Formula & Theory & Remark & Mass density ρ$_{m}$ [g/cm^3] \\
\hline
amorphous Nb87Ti13 oxynitride with 35% N & ML-r2SCAN+rVV10 & a learned potential made the glass & 4.85 \\
amorphous Ge13S44Se43 & ML-r2SCAN+rVV10 & a learned potential made the glass & 3.26 \\
amorphous Si$_{0.68}$La$_{0.19}$Nb$_{0.13}$O$_{1.97}$ & ML-r2SCAN+rVV10 & a learned potential made the glass & 3.44 \\
amorphous Si62K17Na13Co8 oxide & ML-r2SCAN+rVV10 & a learned potential made the glass & 2.39 \\